At the ML-r²SCAN with HSE06 band edges level, Ti incorporated on the K sublattice in monoclinic K2Sr2NpO6 (potassium strontium neptunium oxide) (space group C2/m) (remark: further charges may be stable) shows a transition level above valence band (+1/0) of 3.28 eV.

According to ML-r²SCAN with HSE06 band edges, Cl on O's site in K2CO3 (space group C2/c) (remark: further charges may be stable) has a transition level above valence band (+1/0) of 2.82 eV.

According to ML-HSE06 hybrid DFT, Zr incorporated on the Bi sublattice in monoclinic Bi3GaTe6 (bismuth gallium telluride) (space group P21/c) (remark: further charges may be stable) has a transition level above valence band (+1/0) of 0.81 eV.

At the ML-HSE06 hybrid DFT level, the Sn vacancy in orthorhombic Ag2SnSe2Te (space group Cmc21) (remark: further charges may be stable) shows a transition level above valence band (+1/0) of 0.14 eV.

At the ML-DD-RSH-CAM level, Sb on Sn's site in Ba2SnO3 (space group Fddd) (remark: further charges may be stable) shows a transition level above valence band (+1/0) of 2.57 eV.

According to ML-HSE06 hybrid DFT, the F vacancy in monoclinic BaB4O6F2 (space group Cc) (remark: further charges may be stable) has a transition level above valence band (+1/0) of 5.65 eV.

At the ML-r²SCAN with HSE06 band edges level, F incorporated on the O sublattice in triclinic MgHBO2 (space group P1) (remark: further charges may be stable) shows a transition level above valence band (+1/0) of 4.59 eV.

According to ML-r²SCAN with HSE06 band edges, H incorporated on the O sublattice in orthorhombic lanthanum selenite (La2(SeO3)3) (space group Pnma) (remark: further charges may be stable) has a transition level above valence band (+1/0) of 2.42 eV.